Estimated by a model fitted to DFT

P63/mmc Nb4AlC3(0001) on Pm-3m FeNi3(111); surrogate r2SCAN+rVV10; work of separation: 4.87 J/m²
Pnma Ni3B(010) on Pm-3m LaPd3(111); surrogate r2SCAN+rVV10; work of separation: 3.43 J/m²
Y$_{2}$C (0001) (R$\bar{3}$m) on top of RhTe (10$\bar{1}$1) (P6$_{3}$/mmc); surrogate r2SCAN+rVV10; work of separation: 2.84 J/m²
HfN (100) (Fm$\bar{3}$m) on top of W$_{2}$C (111) (Pbcn); surrogate r2SCAN+rVV10; work of separation: 3.38 J/m²
Ta-ended Ta$_{2}$N (10$\bar{1}$1) with a Hf (0001) overlayer; surrogate r2SCAN+rVV10 (remark: this method has passed no lab check, and failed one on pairs that react); work of separation: 4.47 J/m²
Pnma PtGe(001) on R-3m Sr2NI(11-20); surrogate r2SCAN+rVV10 (remark: this method failed a lab check: work of separation); work of separation: 1.38 J/m²
NbGa$_{3}$ (101) (I4/mmm) on top of KPrO$_{2}$ (10$\bar{1}$4) (R$\bar{3}$m); surrogate r2SCAN+rVV10 (remark: this method failed a lab check: work of separation); work of separation: 0.88 J/m²
R-3c LaAlO3(11-20) on R-3m SrCN2(01-12); surrogate r2SCAN+rVV10; work of separation: 1.28 J/m²
Ti$_{3}$AlC (100) (Pm$\bar{3}$m) on top of LaMg$_{2}$ (100) (Fd$\bar{3}$m); surrogate r2SCAN+rVV10; work of separation: 1.99 J/m²
PtSn$_{2}$ (111) (Fm$\bar{3}$m) on top of Ta$_{2}$Si (112) (I4/mcm); surrogate r2SCAN+rVV10; work of separation: 2.67 J/m²
YB$_{6}$ (111) (Pm$\bar{3}$m) on top of MoO$_{2}$ (100) (P2$_{1}$/c); surrogate r2SCAN+rVV10; work of separation: 2.19 J/m²
Na$_{2}$Se (111) (Fm$\bar{3}$m) on top of Rb$_{2}$S (111) (Fm$\bar{3}$m); surrogate r2SCAN+rVV10; work of separation: 0.28 J/m²
P42/mnm MoO2(001) on Fm-3m RbBr(100); surrogate r2SCAN+rVV10 (remark: this method failed a lab check: work of separation); work of separation: 0.82 J/m²
TaSi$_{2}$ (10$\bar{1}$0) (P6$_{4}$22) on top of Mo$_{5}$Si$_{3}$ (100) (I4/mcm); surrogate r2SCAN+rVV10; work of separation: 4.56 J/m²
W (100) (Pm$\bar{3}$n) on top of YZn (100) (Pm$\bar{3}$m); surrogate r2SCAN+rVV10; work of separation: 4.24 J/m²
Pm-3m YPd3(111) on P4/nmm BaHfN2(001); surrogate r2SCAN+rVV10 (remark: this method failed a lab check: work of separation); work of separation: 1.15 J/m²
YH$_{2}$ (111) (Fm$\bar{3}$m) on top of Pt$_{3}$Ge (101) (I4/mcm); surrogate r2SCAN+rVV10; work of separation: 2.78 J/m²
Li (100) (Im$\bar{3}$m) on top of HfIr$_{3}$ (100) (Pm$\bar{3}$m); surrogate r2SCAN+rVV10; work of separation: 3.57 J/m²
ScB$_{12}$ (110) (Fm$\bar{3}$m) on top of CdF$_{2}$ (110) (Fm$\bar{3}$m); surrogate r2SCAN+rVV10 (remark: this method failed a lab check: work of separation); work of separation: 2.31 J/m²
Li (111) (Im$\bar{3}$m) on top of TbAs (100) (Fm$\bar{3}$m); surrogate r2SCAN+rVV10; work of separation: 1.44 J/m²
As (0001) (R$\bar{3}$m) on top of Ti$_{2}$AlC (0001) (P6$_{3}$/mmc); surrogate r2SCAN+rVV10; work of separation: 2.75 J/m²
Pt$_{3}$Te$_{4}$ (0001) (R$\bar{3}$m) on top of Dy (10$\bar{1}$0) (P6$_{3}$/mmc); surrogate r2SCAN+rVV10; work of separation: 2.15 J/m²
Hf$_{3}$AlN (010) (Cmcm) on top of Pd$_{2}$Si (0001) (P$\bar{6}$2m); surrogate r2SCAN+rVV10; work of separation: 4.33 J/m²
Na (111) (Im$\bar{3}$m) on top of Ti$_{2}$GaN (0001) (P6$_{3}$/mmc); surrogate r2SCAN+rVV10; work of separation: 1.56 J/m²
Ga(010) on C-ended W2C(110) (ζ-Fe2N structure); surrogate r2SCAN+rVV10 (remark: this method has passed no lab check, and failed one on pairs that react); work of separation: 2.24 J/m²
Nb$_{2}$B$_{3}$ (111) (Cmcm) on top of Cu (111) (Fm$\bar{3}$m); surrogate r2SCAN+rVV10; work of separation: 3.1 J/m²
Nb (100) (Im$\bar{3}$m) on top of TbAs (100) (Fm$\bar{3}$m); surrogate r2SCAN+rVV10; work of separation: 2.4 J/m²
ScAl$_{3}$ (100) (Pm$\bar{3}$m) on top of YSe (100) (Fm$\bar{3}$m); surrogate r2SCAN+rVV10; work of separation: 1.81 J/m²
ReB$_{2}$ (10$\bar{1}$0) with an Al$_{3}$Sc (111) overlayer; surrogate r2SCAN+rVV10 (remark: this method has passed no lab check, and failed one on pairs that react); work of separation: 4.26 J/m²
LuMg (111) (Pm$\bar{3}$m) on top of Ge (111) (Fd$\bar{3}$m); surrogate r2SCAN+rVV10 (remark: this method failed a lab check: work of separation); work of separation: 2.62 J/m²
P213 FeSi(100) on Fd-3m MgRh2O4(100); surrogate r2SCAN+rVV10; work of separation: 3.44 J/m²
RuTe$_{2}$ (110) (Pa$\bar{3}$) on top of CdZnTe$_{2}$ (100) (P$\bar{4}$m2) [zincblende (110)]; surrogate r2SCAN+rVV10; work of separation: 0.8 J/m²